Estimates, from a fitted model

Columns: ML-estimated enthalpy of formation [eV atom⁻¹]; ML-estimated elastic modulus E [GPa]; ML-estimated Debye temperature θ_D [K]
Rb2Si8O17 | -3.06 130 588
KRbO | -1.24 29 218
Al2CdIr | -0.58 160 303
Co2TiTl | -0.18 170 326
HgH4NF3 | -1.14 27 217
AuSI | 0.01 22 119
K2SnF6 (potassium hexafluorostannate(IV)) (space group #164) | -2.98 34 255
AlOF (aluminium oxyfluoride) | -3.73 260 828